Surrogate-model predictions for real and hypothetical materials (not first-principles results)

ZnAl$_{3}$Sb$_{3}$O (Pmn2$_{1}$, No. 31) by ML-GW (G₀W₀@r2SCAN) => estimated band gap 1.04 eV
KCa$_{2}$V$_{5}$O$_{13}$ (Pnma, No. 62) by ML-r2SCAN+U => hole mass 13.4 m_e
glassy Si$_{0.82}$Nb$_{0.18}$O$_{1.626}$N$_{0.31}$ by ML-r²SCAN (remark: a learned potential made the glass) => static dielectric constant 6.13
Cs$_{2}$InAlSe$_{4}$ (C2/c, No. 15), migration of the cesium vacancy, ion charge: 1, path: the easiest by ML-r2SCAN on a learned potential's paths => migration barrier 0.39 eV
Ta$_{2}$Co/gallium nitride (10$\bar{1}$0) interface by ML-r2SCAN with HSE06 band edges (remark: this method failed a lab check) => electron barrier 0.66 eV
Ba$_{8}$AuP$_{5}$ (I$\bar{4}$, No. 82) by ML-r²SCAN => electronic permittivity by r2SCAN 9.3
BiLaTe$_{3}$ (P2/m, No. 10), temperature: 300 by ML-r2SCAN+rVV10 => mean lattice thermal conductivity with one isotope of each element at 300 K by the Boltzmann equation in r2SCAN 1.44 W/(m K)
NaCr(SO4)2 (P-43n), P on Cr's site by ML-DD-RSH-CAM (remark: further charges may be stable) => transition level above valence band (0/-1) 6.44 eV
NbPd$_{3}$/SiGe(110) interface by ML-r²SCAN => interface energy 0.07 J/m²
Mg$_{6}$CoO$_{8}$ (Fm$\bar{3}$m, No. 225) by ML-r2SCAN+U => shear modulus 112 GPa
La8Ga2Bi (C2/m), (001) surface by ML-r²SCAN => work function 2.86 eV
In$_{0.125}$Al$_{0.75}$Ga$_{0.125}$Sb/indium arsenide heterojunction on GaSb(001) by ML-HSE06 + spin-orbit coupling (remark: this method failed a lab check) => hole barrier from the first layer into the second 0.35 eV